Estimates for ideal, clean interfaces

Compound; Functional; Remark; Work of separation [J/m²]
P4/mmm CoPt(100) on P-6m2 MoC(10-10); ML-estimated r2SCAN+rVV10; -; 4.33
Mg(0001) on tetragonal zirconia-type ZrO2(101); ML-estimated r2SCAN+rVV10; this method failed a lab check: a work of adhesion's change between two substrates; 0.75
P63/mmc BaAgP(10-12) on P-3m1 Sm2O2S(0001); ML-estimated r2SCAN+rVV10; -; 0.7
P-6m2 NbN(10-10) on P6/mmm SrAg5(10-10); ML-estimated r2SCAN+rVV10; -; 1.95